Mn2O [P-3m1, no. 164]
functional: ML-r2SCAN+D4
E-modulus: 146 GPa

Ta3GaC [Cmcm, no. 63]
functional: ML-r²SCAN
E-modulus: 279 GPa

CaLaPtAu [Amm2, no. 38]
functional: ML-r²SCAN
E-modulus: 68 GPa

AuAsSAg2F6 [P21]
functional: ML-r²SCAN
E-modulus: 17 GPa

SrIrSi2 [Cmcm, no. 63]
functional: ML-PBEsol
E-modulus: 113 GPa

Mo2V [I4/mmm, no. 139]
functional: ML-r²SCAN
E-modulus: 268 GPa

LaFe6In4 [P-6m2, no. 187]
functional: ML-r²SCAN
E-modulus: 92 GPa

Ra3VIn12Te2Se21 [P-1]
functional: ML-r²SCAN
E-modulus: 31 GPa